# Properties predicted by machine learning for known or invented materials (not simulated directly)

When B2 NdTl(100) surface is calculated with ML-DFT-r2SCAN, the work function is 3.5 eV.
When a (21-30) slab of Ca-Y-Pt compound CaY3Pt8 (No. 156) is calculated with ML-DFT-r2SCAN, the work function is 3.7 eV.
We ran ML-DFT-r2SCAN on a (100) slab of Pd-Al compound PdAl3 (No. 11) and found that its work function is 4.3 eV.
When the (110) surface of LuRh3B (Pm-3m) is calculated with ML-r2SCAN+rVV10, the work function is 4.2 eV.